Surrogate-model predictions for real and hypothetical materials (not calculations).

Within ML-r2SCAN, crystalline Ta3ZrC4 on top of amorphous HfO2 (remark: a learned potential made the glass; this method failed a lab check) is found to have an effective work function of 3.89 eV. W2Zn3Pb2SrO12(112) in I4_1/acd (from the bulk band edges) was studied in ML-r2SCAN+U, where its ionization energy equals 5.98 eV. Hf4Te2SeO(101) in I-4 was studied in ML-RPBE, where its adsorption energy of H by RPBE equals -0.87 eV. TlAsO3 in P2_1/m was studied in ML-r2SCAN+U+rVV10, where its shear modulus equals 14.5 GPa. amorphous ZrO2-Al2O3-Ta2O5 (molar ratio 70.1:18.2:11.7) was studied in ML-r2SCAN+rVV10 (remark: a learned potential made the glass), where its formation energy equals -3.42 eV/atom. I41/a CaMoO4(001) on R3c BiFeO3(11-20) was studied in ML-r2SCAN+rVV10 with HSE06 band edges, where its valence offset (film less substrate) equals -1.54 eV. Within ML-r2SCAN, Ti4ZrMg2O12(120) in Fmm2 is found to have a surface energy of 1.13 J/m2. Within ML-r2SCAN+rVV10 with HSE06 band edges, the Au(111)–rock salt-structured NaF(001) interface is found to have an electron barrier of 5.02 eV. amorphous Te39Sb37Se24 was studied in ML-r2SCAN+rVV10 (remark: a learned potential made the glass), where its density equals 5.64 g/cm³. Within ML-r2SCAN, a LaZn/InGaP2(001) Schottky contact is found to have an interface energy of -2.05 J/m². Within ML-r2SCAN, Ni2AgF11 in I4/mcm is found to have a mean electron mass of 2.16 m_e. Within ML-r2SCAN, HgZn2MnGe3Se3S4 in P2_1 (remark: without LO-TO splitting) is found to have a top optical phonon of 332 cm-1. Within ML-HSE06, P_Si in HgCu2SiTe2S2 in C2 (remark: further charges may be stable) is found to have a transition level above valence band (+1/0) of 0.97 eV. Within ML-r2SCAN+rVV10, C10H6N6O3 in P-1 is found to have a shear modulus of 6.1 GPa. Within ML-r2SCAN, Co3B2 in Fddd is found to have a shear modulus of 129 GPa. Within ML-HSE06, B10O9N4 in P-62m is found to have an electronic permittivity of 2.59. Within ML-r2SCAN with HSE06's shift, amorphous ZrO2-HfO2-SiO2 (18 mol% HfO2 and 11 mol% SiO2, balance ZrO2) (remark: a learned potential made the glass; this method failed a lab check) is found to have a predicted Tauc gap of 5.21 eV. Within ML-HSE06, K2MgI2Cl2 in I4/mmm is found to have a predicted band gap of 4.76 eV. monolayer MoSSe (S side down) on TiN(100) was studied in ML-r2SCAN+rVV10 with HSE06 band edges (remark: this method failed a lab check), where its electron barrier equals 0.14 eV. Co(0001) on MoC(10−11) (tungsten carbide structure) was studied in ML-r2SCAN+rVV10 (remark: this method failed a lab check), where its work of separation equals 3.94 J/m². Within ML-r2SCAN, a PtAl2/CdZnTe2(110) Schottky contact is found to have an interface energy of 0.88 J/m². The Ba–Hf exchange defect in Hf7Ba2O16 in R-3 (charge: 0) was studied in ML-r2SCAN, where its energy to exchange two nearby atoms equals 3.85 eV. Gd vacancy hopping in PdGd4O7 in P-1 (ion charge: 1, path: the easiest) was studied in ML-HSE06 on a learned potential's paths, where its migration barrier equals 2.22 eV. Within ML-r2SCAN+U, VSiF6 in P4_2/nmc is found to have a hole mass of 30.0 m_e. Tm3Mg14GaGe4Ru2 in Pmma was studied in ML-r2SCAN (remark: 4f levels left out), where its predicted band gap equals 0.00 eV. amorphous Te44Sb34As22 was studied in ML-r2SCAN with HSE06's shift (remark: a learned potential made the glass; this method failed a lab check), where its predicted Tauc gap equals 0.57 eV. Y3SrRh2Bi4 in R3m was studied in ML-HSE06+D3, where its energy of formation equals -0.86 eV/atom. amorphous Al0.85B0.15O1.33N0.12 was studied in ML-r2SCAN+rVV10 (remark: a learned potential made the glass), where its Young's modulus equals 154 GPa. Within ML-r2SCAN+rVV10, I4/mmm Ba3In2O6(001) on Pm-3m KZnF3(110), fit 2 (remark: this method failed a lab check) is found to have a work of separation of 0.63 J/m². The (101) surface of NiPt in P4/mmm was studied in ML-RPBE, where its adsorption energy of O by RPBE equals 0.77 eV. Within ML-r2SCAN+rVV10, the Ba(110)–spinel-structured ZnGa2O4(001) interface (remark: this method failed a lab check) is found to have a work of separation of 1.70 J/m². amorphous ZrO2-HfO2-SiO2 (38 mol% HfO2 and 10 mol% SiO2, balance ZrO2) was studied in ML-r2SCAN+rVV10 (remark: a learned potential made the glass), where its formation energy equals -3.61 eV/atom.